Estimates, from a fitted model

Columns: ML-estimated C12 [GPa]; ML-estimated bulk modulus [gigapascals]; ML-estimated Debye temperature [K]
YbGe₃: 37.1, 75, 290
Te₂Sb₅: 25.0, 39.8, 180
hexagonal Zn₀.₇Cu₀.₃O (P6₃mc, no. 186): 114, 133, 390
Fe₂.₅₈Ti₀.₄₂O₄: 139, 174, 520
SrCl₁.₈F₀.₂: 21.6, 39.4, 260
Fe₀.₉Mn₀.₁: 104, 142, 440
Al₀.₈Fe₀.₁₅Ni₆.₁₇Ge₀.₈₈: 144, 193, 440
Ru₂BaAl₉: 70, 81, 390
MoNbTa: 163, 226, 310
Mo₃Eu₂Na₃O₁₂: 43.0, 66, 340
Co0.64Sc0.36: 103, 137, 380
InCs₃As₂: 9.5, 15.3, 120
Cd₀.₆Cu₀.₄Br₂: 15.9, 17.4, 140
Ga₀.₉₉Bi₀.₀₁: 29.4, 60, 290
Pd₂Sn: 132, 140, 210
Na6SiMo2C3O17: 26.3, 38.4, 370
Zr0.53V0.47: 86, 106, 210
Nb₀.₅₁Mo₀.₄₉: 144, 216, 360
CuGa: 76, 106, 340
As₀.₂Pd₀.₈: 141, 158, 230
Bi₂Ag₂ZnS₅: 38.0, 49.2, 200
Cr0.78Fe0.22: 102, 201, 550
Co₂YB₂C: 144, 192, 530
LaNi2.2W2.8: 145, 172, 250